# Estimates from a network trained on simulations

Ti₂GaC(0001)/InP(110) junction / ML-r2SCAN+rVV10 (remark: this method failed a lab check) / W_sep 3.2 J/m^2
francium potassium fluoride (Fr₃KF₄) (space group Cmmm) / ML-HSE06 hybrid DFT / estimated VBM–CBM gap 6.2 eV
Y2Tl10Cu3Au5O10 (space group Pnma) / ML-HSE06 hybrid DFT / estimated VBM–CBM gap 0.8 eV
CaTeO₃ (space group Pnma) / ML-HSE06 hybrid DFT / estimated VBM–CBM gap 4.7 eV